Estimates, from a fitted model

compound | ML-estimated microhardness [GPa]
Pd0.01Ni2.99As1.08 | 4.93
scandium ytterbium lanthanum oxide (Sc₀.₉Yb₀.₁LaO₃) | 8.6
Yb₁.₇₁₁₂C₀.₁₄₈₈Ni₂₁B₆ | 9.4
barium samarium copper iodide (BaSmCuI₃) | 1.20
intermetallic VAlBi₂ | 1.81
gadolinium silicide (Gd₂Si) | 3.37
ZrVTi | 3.02
H₄BrClO₄ | 0.427
iron oxide (Fe₇O₃) | 5.7
HfZrMo | 3.64
zinc cadmium phosphide (Zn₂.₇₅Cd₀.₂₅P₂) | 3.87
Pr3Ga5Se2O16 | 6.0
Nb3Ni | 7.2
indium sulfide (In₁₂S) | 0.58
Na₇PS₆ | 1.32
BaPr2Ga2O7 | 8.4